Estimates, from a fitted model

Columns: ML-estimated C44 [GPa]; ML-estimated melting temperature T_m [K]; ML-estimated shear modulus [GPa]; ML-estimated coefficient of linear thermal expansion [10⁻⁶ K⁻¹]
CSe 2.1 312 3.92 26.2
Ni0.93Pd0.07 120 1664 80 13.0
Nb0.9P0.1 68 2186 65 8.0
Ta0.06Nb0.94 25 2634 37.6 7.4
Sn4P0.7As1.95 34 728 30.2 15.9
Ni5InNd 53 1450 51 12.9
Ta0.1W0.9 140 3435 155 4.9
CeSn2.97Ge0.03 40 1397 26.9 16.3
Hf0.8Tm0.2O1.909 80 2558 96 7.3
Fe2Cd 56 1302 47.4 14.8
HgS0.3O0.7 12 876 15.0 18.0
Zn3Ge (P63/mmc) 18 558 24.4 23.1
TiO1.8P0.2 (I41/amd) 69 1873 76 9.3
Al1.99Co0.037Fe0.18Mg0.08O4Zn0.703 140 2018 103 6.6
Ga0.038Al0.912O 80 1821 70 7.6
Fe0.9306Co0.0594O 51 1575 52 12.9
W2C3 320 2966 303 4.5
K2TeF6 12 778 11.5 34.2
Gd0.4Dy1.6Zr2O7 90 2436 89 8.4
Hg2SrN2O8 15 784 14.1 23.6
V2C0.644Ge0.276 100 2055 101 8.9
NbLaSr2O6 58 2433 57 9.1
Pd0.29Rh0.71 140 1935 115 9.2
RbCsBr2 5.3 889 7.3 43.2